Machine-learned estimates follow: all values approximate what the named method would give, and none is a calculation or measurement. Some random noise has been added.

For CuZn(110)/MgO(110) (rock salt type) with 10.7 atoms/nm² of manganese between film and substrate (remark: not checked against measurements), ML-estimated r2SCAN meta-GGA gives the work of adhesion (energy per area to part the interface into relaxed surfaces, leaving the impurity where the energy is lower) as 2.4 J m⁻².
What does ML-estimated HSE06 hybrid DFT give for the association energy (neutral defects, energy released on pairing) of the complex formed by Ca incorporated on the Si sublattice and interstitial O in zinc-blende Si0.5Ge0.5 (atomically ordered alloy)? 1.50 eV.
With exchange and correlation described by ML-estimated HSE06 hybrid DFT, the pair binding energy for neutral pair from neutral constituents (energy released on pairing) for a bromine-for-arsenic substitution adjacent to interstitial chromium in B3 AlAs is about -0.2 eV.
For a $\mathrm{Ag_{W}}$-$\mathrm{Zn_{W}}$ pair in 2H-tungsten(IV) selenide, we find the ML-estimated HSE06 hybrid DFT binding energy (positive if they attract) (between neutral defects) to be about 0.34 eV.
Modelling a vacancy decorated with one P and two B on adjacent substitutional sites in α-germanium with ML-estimated HSE06 hybrid DFT, one finds that the total association energy (energy released when the vacancy and all dopants come together, all species neutral) is about 1.89 eV.
The ML-estimated HSE06 hybrid DFT value of the binding energy for neutral defects (positive means attraction) for hydrogen at the oxygen position paired with a cerium vacancy defect in ceria (CeO2) (Fm-3m, cubic) is about 0.6 eV.
Note that the ML-estimated r2SCAN+rVV10 work of separation for the Ag(111)/TiN(001) (rock salt type) interface with an amount of nitrogen equivalent to 3/4 ML (remark: this method has passed no lab check, and failed one on pairs that react) is 0.2 J m⁻².
For Ni(111) in contact with HfSiO4(100) (zircon type) across an interface containing zirconium at 1/3 monolayer coverage (remark: not checked against measurements), the relaxed work of separation (impurity left on the energetically preferred surface) at the ML-estimated r2SCAN meta-GGA level of theory is about 1.37 J m⁻².
Modelling interstitial silver attached to a single In2V defect in diamond-cubic Ge (Fd-3m) with ML-estimated HSE06 hybrid DFT, one finds that the incremental binding energy (separate cluster and interstitial minus the combined complex, all neutral) is 2.73 eV.
Within ML-estimated HSE06 hybrid DFT, the pair binding energy (isolated defects minus complex) for neutral pair from neutral constituents for the Re_Si-Nbᵢ complex in Si comes to about 2.27 eV.
